Estimated by a model fitted to DFT

1. orthorhombic NiSi, vacancy-mediated Sb_Si (V_Si partner): ML-r2SCAN energy barrier for diffusion (excluding formation) 1.87 eV
2. 4H-SiC (space group P63mc), Sb atom occupying a C site paired with substitutional Te on the C sublattice: ML-estimated HSE06 (remark: shallow levels aren't counted) E(+3/+1) − E_VBM 1.96 eV
3. alpha-Al2O3 (space group R-3c), lanthanum in place of one aluminum atom next to niobium at an aluminum site: ML-estimated HSE06 binding energy of the -2 complex 0.73 eV
4. MgO (space group Fm-3m), Lu occupying one Mg site and the Mn_Mg substitutional defect on neighbouring sites: estimated HSE06 pair binding energy (Lu_Mg(+1) + Mn_Mg(0) → Lu_Mg–Mn_Mg(+1)) 0.1 eV
5. bixbyite Y2O3, In_Y-Si_Y pair: ML-estimated HSE06 (remark: shallow levels aren't counted) charge transition level (-2/-3) below the conduction band minimum 0.27 eV
6. 2H-AlN, substitutional cadmium on the aluminum sublattice paired with phosphorus replacing an aluminum atom: ML-predicted HSE06 stabilization energy of the pair in Cd_Al(-1) + P_Al(-2) → Cd_Al–P_Al(-3) -0.48 eV
7. monoclinic ZrO2 (space group P21/c), substitutional Ni on the Zr sublattice beside Mg in place of one Zr atom: estimated HSE06 binding energy for Mg_Zr(0) + Ni_Zr(0) → Mg_Zr–Ni_Zr(0) 0.99 eV
8. monoclinic Ga2O3, nearest-neighbor pair of a Ti_Ga substitution and a Fe atom occupying a Ga site: ML-estimated HSE06 binding energy (positive if they attract) (between neutral defects) 0.29 eV
9. LiTaO3, mobile interstitial Hf [+4], rhombohedral: ML-estimated HSE06 long-range migration barrier 3 eV
10. 2H-MoS2, extra N atom between lattice sites and a single Al atom replacing Mo side by side: ML-HSE06 (remark: shallow levels aren't counted) location of ε(0/-1) above the valence band edge 0.2 eV
11. hafnon (HfSiO4), single Al atom replacing Hf and a single Ta atom replacing Hf side by side: ML-estimated HSE06 binding energy associated with Al_Hf(-1) + Ta_Hf(-1) → Al_Hf–Ta_Hf(-2) -0.19 eV
12. zircon, ZrSiO4, Al_Si substitution next to calcium at a zirconium site: ML-estimated HSE06 binding energy (positive if they attract) (Al_Si(0) + Ca_Zr(0) → Al_Si–Ca_Zr(0)) 0.52 eV